Properties predicted by machine learning for known or invented materials (not calculations)

Calculations on TiAl (101) on ZnTiO3 (0001) with ML-r2SCAN+rVV10 (remark: this method failed a lab check) yield a work of separation of 1.8 J/m².